Values estimated by a neural network for known or invented materials

According to ML-r²SCAN, the trigonal Hf₃CN₂(101̄2) surface [P3̄m1] has a work function Φ of 2.33 eV.